crystal & space group & system & method & remark & result \\
\hline
Mg3ZnCuS5 & I-4 & - & ML-r²SCAN+rVV10 & - & predicted energy band gap 0.00 eV \\
orthorhombic MgSn$_{2}$O$_{5}$ & No. 63 & (110)-oriented surface, from the bulk band edges & ML-DFT-HSE06 & - & ionization potential 7.72 eV \\
orthorhombic Hg$_{2}$CdTe$_{2}$S & No. 36 & interstitial hydrogen atom & an ML model of the study of a defect (r²SCAN+rVV10, against HSE06's band edges) & further charges may be stable & defect formation energy for a midgap Fermi level, minimized over the allowed atomic chemical potentials 1.00 eV \\
junction between PbZr$_{0.5}$Ti$_{0.5}$O$_{3}$ and KTa$_{0.25}$Nb$_{0.75}$O$_{3}$, pseudomorphic on KTaO$_{3}$(001) & - & - & an ML model of a dielectric-dependent hybrid with spin–orbit coupling & this method failed a lab check & conduction band offset (second layer relative to the first layer) -1.04 eV \\
glassy Ge$_{42}$S$_{36}$Sb$_{22}$ & - & - & ML-r²SCAN+rVV10 & a learned potential made the glass & modulus of elasticity 38.2 GPa \\
trigonal ScHf$_{3}$Zn$_{4}$Ge$_{4}$ & No. 164 & (11-28)-oriented surface & ML-DFT-PBEsol & - & surface energy σ 1.29 J m⁻² \\
rhombohedral Sc$_{5}$Al$_{7}$Zn$_{7}$Si$_{17}$Ni$_{14}$ & No. 160 & - & ML-DFT-r2SCAN & - & incompressibility 138 GPa \\
tetragonal Cu$_{4}$HfS$_{4}$ & No. 121 & (102)-oriented surface & ML-r²SCAN+D4 & - & ionization potential 5.12 eV \\
TaCr$_{2}$ in contact with GaAs (110) & - & - & ML-r²SCAN with HSE06 band edges & this method failed a lab check & E$_{c}$ − E$_{F}$ at the interface 0.52 eV \\
WS$_{2}$ (0001) covered by CaAl$_{4}$O$_{7}$ (100) & - & - & ML-r²SCAN+rVV10 & this method failed a lab check & separation work 0.30 J m⁻² \\
junction between PbTiO$_{3}$ and Ba$_{0.5}$Pb$_{0.5}$TiO$_{3}$, pseudomorphic on La$_{0.5}$Y$_{0.5}$ScO$_{3}$(001) & - & - & an ML model of a dielectric-dependent hybrid with spin–orbit coupling & this method failed a lab check & conduction band offset (second layer relative to the first layer) -0.06 eV \\
tetragonal Ca$_{2}$Ag$_{4}$Zn$_{3}$Ge & No. 115 & - & ML-DFT-r2SCAN & - & plasma frequency ω$_{p}$ 4.89 eV \\
hexagonal Nb$_{4}$InC$_{2}$Te & No. 187 & - & ML-DFT-r2SCAN & - & predicted energy band gap 0.00 eV \\
monoclinic MgGe & No. 11 & - & ML-DFT (LDA) & - & heat of formation -0.15 eV/atom \\
rhombohedral IrPd$_{5}$ & No. 155 & - & ML-DFT-r2SCAN & - & incompressibility 204 GPa \\
Ba6Sr6CaMg & Pmm2 & - & ML-DFT-r2SCAN & - & predicted energy band gap 0.00 eV \\
trigonal CaCu$_{2}$Tc$_{6}$P$_{4}$ & No. 164 & - & ML-DFT-r2SCAN & - & predicted energy band gap 0.00 eV \\
monoclinic Cu$_{3}$SiO$_{5}$ & No. 11 & - & ML-DFT-r2SCAN & - & heat of formation -1.46 eV/atom \\
Hf36ThSi17C18 & P-6m2 & - & ML-DFT-PBEsol & - & predicted energy band gap 0.00 eV \\
monoclinic CaMgO$_{2}$ & No. 12 & - & ML-DFT-r2SCAN & - & electronic part of the relative permittivity at the r²SCAN level 3.29 \\
tetragonal MnZn$_{2}$Ga & No. 123 & (101)-oriented surface & ML-DFT-r2SCAN & - & surface energy σ 1.26 J m⁻² \\
Au in the Cu matrix (T = 800 K) & - & - & ML-DFT-r2SCAN & - & free energy change per solute atom on segregation from the bulk to grain boundaries -0.32 eV \\
glassy Si$_{0.89}$Ti$_{0.11}$O$_{x}$N$_{y}$ (N/(N+O) = 0.23) & - & - & ML-DFT-r2SCAN & a learned potential made the glass & predicted band gap (tail states included) 2.17 eV \\
tetragonal Ba$_{6}$In$_{2}$O$_{9}$ & No. 87 & neutral vacant oxygen site, O-rich regime & ML-DFT-r2SCAN & - & E$_{f}$ 3.70 eV \\